Approximate values from a learned model:

ML-r²SCAN predicts that YZr₄N₅ (R3̄m, no. 166) has a minimum reflectance of the dip of 12 %.

ML-r2SCAN+rVV10 predicts that Y₆Pd₂AuTe₃ (C2/m, no. 12) has a minimum reflectance of the dip of 25 %.

ML-r²SCAN gives ordered Bi₃PTe₁.₅Se₀.₅ (C2/m, no. 12) a minimum reflectance of the dip of 65 %.

ML-r²SCAN predicts that Cu₂PdAs (F4̄3m, no. 216) has a minimum reflectance of the dip of 47 %.